Q: What does ML-HSE06 + SOC give for the interface of In$_{0.1875}$Al$_{0.125}$Ga$_{0.6875}$As$_{0.125}$P$_{0.875}$ with In$_{0.6875}$Ga$_{0.3125}$As$_{0.375}$P$_{0.625}$, strained to InAs$_{0.4375}$P$_{0.5625}$ (110) (remark: this method failed a lab check)?
A: The CBM of the second layer relative to the first layer is -0.19 eV.

Q: What does ML-HSE06 give for MgAs$_{2}$O$_{6}$ [C2/m]?
A: The estimated VBM–CBM gap is 5.27 eV.

Q: What does ML-r²SCAN give for the (11-22) surface of SrAu2In [P63/mmc]?
A: The surface energy σ is 0.74 J/m2.

Task: estimate the ML-r²SCAN result for C-doped W at 900 K.
Answer: grain boundary segregation free energy -2.78 eV

Q: What does ML-r²SCAN+U and HSE06 give for PrBiO$_{3}$ [R3c]?
A: The electronic contribution to the dielectric constant is 4.60.

Q: What does ML-r²SCAN give for CaMnOSe (001) [Pnma] (from the bulk band edges)?
A: The IP is 4.90 eV.

Task: estimate the ML-HSE06 + SOC result for the interface of Al$_{0.125}$Ga$_{0.875}$As$_{0.4375}$P$_{0.5625}$ with In$_{0.25}$Ga$_{0.75}$As$_{0.0625}$P$_{0.9375}$, strained to GaP (001) (remark: this method failed a lab check).
Answer: VBM of the first layer relative to the second layer 0.09 eV

Q: What does ML-r²SCAN+rVV10 give for the monoclinic Pd$_{5}$B$_{2}$ (201)/cubic LuS (100) interface (remark: this method failed a lab check)?
A: The ideal work of separation is 2.41 J/m2.